{"compound": "GaAsSb (Sb content 25%)–InAs heterointerface, (001) orientation, at the in-plane lattice constant of GaSb", "method": "ML-HSE06+SOC", "remark": "this method failed a lab check", "hole barrier from GaAs0.75Sb0.25 into InAs [eV]": 0.43}
{"compound": "Sc5MgAl6", "space_group": "Immm", "method": "ML-r²SCAN", "bare plasma frequency ω_pl [eV]": 3.38}